ML-hybrid DFT (HSE06) gives In on Cd's site in HgCd2Te3 in Cmc21 (remark: further charges may be stable) a (1+/0) level's depth below the conduction band minimum of 0.0 eV.
ML-hybrid DFT (HSE06) gives a Si dopant on a Ga site in La$_{2}$CuGaSe$_{5}$ in Cmc2$_{1}$, #36 (remark: further charges may be stable) a (1+/0) level's depth below the conduction band minimum of 0.0 eV.
ML-r²SCAN with HSE06 band edges predicts that a Cl dopant on a Se site in As$_{2}$Se in P4$_{3}$2$_{1}$2, #96 (remark: further charges may be stable) has a (1+/0) level's depth below the conduction band minimum of 0.5 eV.
ML-r²SCAN with HSE06 band edges predicts that a Cl dopant on an O site in Sc$_{2}$TaSbO$_{8}$ in P2/c, #13 (remark: further charges may be stable) has a (1+/0) level's depth below the conduction band minimum of 1.0 eV.
ML-hybrid DFT (HSE06) gives a C dopant on an O site in P$_{4}$ON$_{6}$ in Pnnm, #58 (remark: further charges may be stable) a (1+/0) level's depth below the conduction band minimum of 5.3 eV.
ML-hybrid DFT (HSE06) gives an O vacancy defect in C$_{4}$H$_{8}$Zn$_{2}$O$_{8}$ in P$\bar{1}$, #2 (remark: further charges may be stable) a (1+/0) level's depth below the conduction band minimum of 4.5 eV.
ML-hybrid DFT (HSE06) gives Se on P's site in CdSbP in C2 (remark: further charges may be stable) a (1+/0) level's depth below the conduction band minimum of 0.0 eV.
ML-r²SCAN with HSE06 band edges gives a Sb dopant on a C site in MgAl$_{2}$C$_{2}$ in P$\bar{3}$m1, #164 (remark: further charges may be stable) a (1+/0) level's depth below the conduction band minimum of 0.1 eV.
ML-hybrid DFT (HSE06) gives a La dopant on a Hg site in ordered Mg$_{0.5}$Hg$_{0.5}$Te in I$\bar{4}$2d, #122 (remark: further charges may be stable) a (1+/0) level's depth below the conduction band minimum of 0.0 eV.
ML-hybrid DFT (HSE06) gives a C dopant on a N site in ZnYON in Pca2$_{1}$, #29 (remark: further charges may be stable) a (1+/0) level's depth below the conduction band minimum of 2.3 eV.
ML-DD-RSH-CAM gives a Br dopant on a Se site in Ba$_{2}$OSe in P4/nmm, #129 (remark: further charges may be stable) a (1+/0) level's depth below the conduction band minimum of 0.2 eV.
ML-r²SCAN with HSE06 band edges predicts that a vanadium dopant on a Bi site in Bi$_{2}$Si$_{3}$O$_{9}$ in P6$_{3}$/m, #176 (remark: further charges may be stable) has a (1+/0) level's depth below the conduction band minimum of 3.5 eV.
ML-hybrid DFT (HSE06) predicts that a Mg dopant on a Cu site in CuAl$_{3}$Np$_{2}$Se$_{2}$ in P$\bar{4}$m2, #115 (remark: further charges may be stable) has a (1+/0) level's depth below the conduction band minimum of 0.2 eV.
ML-hybrid DFT (HSE06) gives an Al dopant on a Ge site in ordered Ge$_{0.3125}$Si$_{0.6875}$ in P1, #1 (remark: further charges may be stable) a (1+/0) level's depth below the conduction band minimum of 1.3 eV.
ML-hybrid DFT (HSE06) predicts that an I vacancy defect in ThAsI in Pmmn, #59 (remark: further charges may be stable) has a (1+/0) level's depth below the conduction band minimum of 0.2 eV.
ML-hybrid DFT (HSE06) gives a Sb dopant on a Sn site in Sn$_{3}$Pb$_{2}$S$_{10}$ in P3, #143 (remark: further charges may be stable) a (1+/0) level's depth below the conduction band minimum of 0.5 eV.
ML-r²SCAN+rVV10 with HSE06 band edges predicts that interstitial H in HgCdTeSe in R3m (remark: further charges may be stable) has a (1+/0) level's depth below the conduction band minimum of 0.0 eV.
ML-DD-RSH-CAM gives Ni on N's site in Ca4MgSi2N6 in Fddd (remark: further charges may be stable) a (1+/0) level's depth below the conduction band minimum of 3.3 eV.
ML-r²SCAN+rVV10 with HSE06 band edges gives an Al dopant on a Sn site in tin telluride (SnTe) in Pnma, #62 (remark: further charges may be stable) a (1+/0) level's depth below the conduction band minimum of 0.2 eV.
ML-r²SCAN+rVV10 with HSE06 band edges gives a F dopant on an O site in HfTiSnO$_{6}$ in P2$_{1}$/c, #14 (remark: further charges may be stable) a (1+/0) level's depth below the conduction band minimum of 0.7 eV.
ML-hybrid DFT (HSE06) predicts that a Ho dopant on a Sr site in tetragonal double perovskite Sr$_{2}$GaSbO$_{6}$ (remark: further charges may be stable; 4f levels left out) has a (1+/0) level's depth below the conduction band minimum of 0.0 eV.
ML-r²SCAN with HSE06 band edges gives N vacancy in GaAcN2 in Pna21 (remark: further charges may be stable) a (1+/0) level's depth below the conduction band minimum of 0.3 eV.
ML-r²SCAN with HSE06 band edges predicts that a Zr dopant on an Y site in BaY$_{4}$Si$_{5}$O$_{17}$ in P2$_{1}$/m, #11 (remark: further charges may be stable) has a (1+/0) level's depth below the conduction band minimum of 1.3 eV.
ML-hybrid DFT (HSE06) predicts that Cu on the Te site in BaYCuTe$_{2}$Se in Cmcm, #63 (remark: further charges may be stable) has a (1+/0) level's depth below the conduction band minimum of 0.4 eV.